Machine-learning estimates, not calculations

Task: estimate the ML-HSE06 result for W on the Hf sublattice and the C-on-O substitution side by side in m-HfO2 (remark: shallow levels aren't counted).
Answer: energy of the +6/+4 transition above the valence band top 2.02 eV

Q: What does ML-predicted HSE06 give for a Cl atom occupying a Si site next to Cu replacing a Si atom in 3C-SiC?
A: The binding energy (positive if they attract) (Fermi level at the valence band's top) is 1.35 eV.